Estimates for ideal, clean interfaces

Within estimated r2SCAN+rVV10, Au(111) on ZnF2(110) (rutile structure) (remark: this method failed a lab check: a work of adhesion's change between two substrates) is found to have a W$_{sep}$ of 0.47 J/m^2.
Within estimated r2SCAN+rVV10, hexagonal AlN(10$\bar{1}$0) deposited on trigonal Sm$_{2}$O$_{2}$Se(01$\bar{1}$1) is found to have a W$_{sep}$ of 1.43 J/m^2.
Within estimated r2SCAN+rVV10, P-3m1 Ag2F(10-10) on Cmcm SrSn(010) is found to have a W$_{sep}$ of 2.01 J/m^2.
cubic Mo$_{3}$Ga(110) deposited on CsCl-type ThTe(110) was studied in estimated r2SCAN+rVV10, where its W$_{sep}$ equals 3.17 J/m^2.
Within estimated r2SCAN+rVV10, P213 RhSi(110) on P63/mmc Lu(10-10) is found to have a W$_{sep}$ of 3.41 J/m^2.
a CuZn(110) coating on MoC(10$\bar{1}$0) (tungsten carbide structure) was studied in estimated r2SCAN+rVV10 (remark: this method has passed no lab check, and failed one on pairs that react), where its W$_{sep}$ equals 3.24 J/m^2.
Within estimated r2SCAN+rVV10, CsCl-type NdZn(110) deposited on L10 NbIr(101) is found to have a W$_{sep}$ of 3.11 J/m^2.
Within estimated r2SCAN+rVV10, a Ta(110) coating on SnO$_{2}$(101) (rutile structure) (remark: this method failed a lab check: a work of adhesion's change between two substrates) is found to have a W$_{sep}$ of 5.03 J/m^2.
Within estimated r2SCAN+rVV10, rhombohedral LaCuO$_{2}$(01$\bar{1}$2) deposited on orthorhombic ScAlN$_{2}$(100) [wurtzite (11-20)] is found to have a W$_{sep}$ of 1.4 J/m^2.
Within estimated r2SCAN+rVV10, rhombohedral Ni$_{3}$C(01$\bar{1}$2) deposited on orthorhombic Na$_{2}$PtO$_{2}$(001) (remark: this method failed a lab check: work of separation) is found to have a W$_{sep}$ of 1.82 J/m^2.
bcc Cs(110) deposited on cubic ThN(100) was studied in estimated r2SCAN+rVV10, where its W$_{sep}$ equals 0.33 J/m^2.
Within estimated r2SCAN+rVV10, Pmmn CuTe(001) on I4/mcm Ba3SiO5(112) (remark: this method failed a lab check: work of separation) is found to have a W$_{sep}$ of 0.35 J/m^2.
antiperovskite Na$_{3}$OCl(110) deposited on cubic AlP(110) was studied in estimated r2SCAN+rVV10, where its W$_{sep}$ equals 0.45 J/m^2.
bcc Na(110) deposited on L10 MnPt(110) was studied in estimated r2SCAN+rVV10, where its W$_{sep}$ equals 1.6 J/m^2.
Within estimated r2SCAN+rVV10, monoclinic TaAs$_{2}$(10$\bar{1}$) deposited on CsCl-type TmTl(111) is found to have a W$_{sep}$ of 2.27 J/m^2.
orthorhombic PtGe(001) deposited on monoclinic Al$_{2}$O$_{3}$(100) was studied in estimated r2SCAN+rVV10 (remark: this method failed a lab check: work of separation), where its W$_{sep}$ equals 0.4 J/m^2.
L12 HfIr$_{3}$(111) deposited on orthorhombic KCuO$_{2}$(110) was studied in estimated r2SCAN+rVV10 (remark: this method failed a lab check: work of separation), where its W$_{sep}$ equals 1.72 J/m^2.
orthorhombic Zr$_{3}$AlN(021) deposited on tetragonal Cu$_{2}$CdSiTe$_{4}$(001) was studied in estimated r2SCAN+rVV10 (remark: this method failed a lab check: work of separation), where its W$_{sep}$ equals 1.97 J/m^2.
Within estimated r2SCAN+rVV10, P63/mmc Mg(10-10) on Pbam Ru5Si3(110) is found to have a W$_{sep}$ of 3.04 J/m^2.
cubic MgPd(111) deposited on B2 PrMg(100) was studied in estimated r2SCAN+rVV10, where its W$_{sep}$ equals 2.58 J/m^2.
Within estimated r2SCAN+rVV10, cubic HfN(100) deposited on monoclinic ZrSe$_{3}$(001) (remark: this method failed a lab check: work of separation) is found to have a W$_{sep}$ of 1.67 J/m^2.
P4/mmm MnAl(201) on Pnma La2TiO5(001) was studied in estimated r2SCAN+rVV10 (remark: this method failed a lab check: work of separation), where its W$_{sep}$ equals 1.58 J/m^2.
an Au(111) coating on TiO$_{2}$(001) (anatase structure) was studied in estimated r2SCAN+rVV10 (remark: this method failed a lab check: a work of adhesion's change between two substrates), where its W$_{sep}$ equals 0.64 J/m^2.
R-3 ZnSnF6(01-12) on P3121 GaPO4(0001) was studied in estimated r2SCAN+rVV10, where its W$_{sep}$ equals 0.77 J/m^2.